Estimates, from a fitted model

For each compound: ML-estimated elastic modulus E [gigapascals]; ML-estimated bulk modulus K [GPa]; ML-estimated Debye temperature Θ_D [K]; ML-estimated total thermal conductivity [W/(m K)]
CuSi2, 140 112 480 30.1
Hf3Nb4O20Sr4, 170 119 440 1.46
Sc5Ge2Sb1.08P0.92, 130 87 360 2.94
GaNb, 220 166 390 24.1
AlBCr, 330 188 780 15.3
CrRh2Se4, 100 88 250 1.84
Fe2.6Ge1.4N0.86, 180 169 390 5.7
Zr3Si0.95Ge0.05C2, 290 171 590 26.3
H5K3NP3, 21 13.2 260 1.22
cubic Rh3Si (Pm-3n), 250 249 360 13.4
Eu0.3Nd0.7CoO2.985, 220 173 450 4.02
C2N3Nb3Zr2, 430 277 620 29.4
Ti0.1V0.9C, 460 275 920 24.3
Ti0.61Nb0.39B2, 586 257 1000 95
Mn0.38Pt3.62, 210 258 250 39.3
LaAl0.07Ni4.93, 160 135 360 33.2
As3F2Sr6, 68 45.3 270 1.36
Ti0.25Fe0.75, 190 162 460 22.2
cubic Ce0.75Gd0.25 (Im-3m), 36 23.1 140 7.1
Nb3InC, 220 176 340 14.9
Mn7Ta6, 260 194 360 14.1
tetragonal Fe4Mg5N6Pt12Y5 (P4/mmm), 190 172 300 11.5
Ce0.05Y0.95, 58 40.8 230 9.6
Fe0.99Sb0.01, 200 158 450 63
Ti0.6Co0.4C (Fm-3m), 340 245 710 19.3
Li0.92Ir0.08, 19 19.1 280 35.5
Nb0.91V0.09C, 480 302 780 36.3
Hf0.16Ti0.84, 120 104 330 17.5
Mn2NiC, 210 155 470 13.2
P2Sc2TiZn, 180 105 470 10.3
Hg0.6Te0.4, 36 33.7 120 0.52
Pd2SbY, 69 109 200 11.7